{"compound": "CaSr₂O₃", "space_group": "P-3m1, No. 164", "system": "europium-on-calcium substitution", "method": "ML-r2SCAN with HSE06 band edges", "remark": "further charges may be stable", "ε(1+/0) − E_v [eV]": 3.3}
{"compound": "PbBeGeO4", "space_group": "Cm", "method": "ML-HSE06", "predicted band gap [eV]": 4.8}
{"compound": "ReSr₂KO₆", "space_group": "Fm-3m, No. 225", "method": "ML-HSE06", "predicted band gap [eV]": 3.2}
{"compound": "Sc₂B₂Cl", "space_group": "P6₃/mmc, No. 194", "system": "(10-12) face", "method": "ML-r²SCAN", "surface energy [J/m2]": 1.5}
{"compound": "glassy (Ta₂O₅)₀.₃₀₇(SiO₂)₀.₅₇₅(SrO)₀.₁₁₈", "method": "ML-r²SCAN", "remark": "a learned potential made the glass", "predicted energy gap including band tails [eV]": 3.9}
{"compound": "PbTiO₃/SrGeO₃ interface, (001) orientation, at the in-plane lattice constant of PbSnO₃", "method": "an ML model of a dielectric-dependent hybrid + SOC", "remark": "this method failed a lab check", "conduction band offset (SrGeO₃ relative to PbTiO₃) [eV]": -1.3}
{"compound": "BiH₆P₃O₆", "space_group": "R-3, No. 148", "method": "ML-r2SCAN+rVV10 and HSE06", "optical permittivity ε_opt": 2.8}
{"compound": "MnS₂ bilayer", "method": "ML-r2SCAN+rVV10", "remark": "this method failed a lab check", "work of separation [J/m2]": 0.30}
{"compound": "In0.1875Al0.0625Ga0.75As/AlP on GaP(001)", "method": "ML-HSE06 + SOC", "remark": "this method failed a lab check", "valence band offset (In₀.₁₈₇₅Al₀.₀₆₂₅Ga₀.₇₅As relative to AlP) [eV]": 1.4}
{"compound": "amorphous SiO₂/Ag₃Ti interface", "method": "ML-r²SCAN", "remark": "a learned potential made the glass; this method failed a lab check", "gate electrode EWF [eV]": 3.9}
{"compound": "SbN₂Te₂", "space_group": "C2/m, No. 12", "method": "ML-r2SCAN, quasi-harmonic to first order", "direction-averaged linear expansion coefficient α_L(300 K) computed with the r2SCAN functional [ppm/K]": 22}
{"compound": "Al(001) on ZnAl2O4(001) (spinel structure)", "method": "ML-r2SCAN+rVV10 with HSE06 band edges", "barrier height Φ_Bn [eV]": 1.6}
{"compound": "wurtz-stannite SnCdAg₂S₄", "system": "silver vacancy diffusion, ion charge: 1, path: the easiest", "method": "ML-HSE06 on a learned potential's paths", "E_mig [eV]": 0.6}
{"compound": "PtYAs", "space_group": "P6₃/mmc, No. 194", "method": "ML-r2SCAN, quasi-harmonic to first order", "direction-averaged linear expansion coefficient α_L(300 K) computed with the r2SCAN functional [ppm/K]": 11}
{"compound": "V₆Mg₁₂Ce₄Si₇B", "space_group": "P-62m, No. 189", "system": "(10-10) face", "method": "ML-r²SCAN", "work function φ [eV]": 3.3}
{"compound": "Al₀.₆₈₇₅Ga₀.₃₁₂₅As₀.₁₈₇₅Sb₀.₈₁₂₅/AlSb interface, (001) orientation, at the in-plane lattice constant of In₀.₂₅Al₀.₇₅Sb", "method": "ML-HSE06 + SOC", "remark": "this method failed a lab check", "conduction band offset (AlSb relative to Al₀.₆₈₇₅Ga₀.₃₁₂₅As₀.₁₈₇₅Sb₀.₈₁₂₅) [eV]": 0.2}